At the ML-r2SCAN+rVV10 level, La4Eu4Sb2C2Cl7 (space group R-3m) shows an estimated energy gap of 0.00 eV.